Rough figures, taken from calculations and perturbed at random

polar orthorhombic HfO2, Mg_Hf-N_O pair; approximate HSE06 (remark: Mg_Hf–N_O(-1) has rearranged away from the named sites; the host may rearrange around Mg_Hf–N_O(-1)); transition level above valence band (-1/-3) 2.35 eV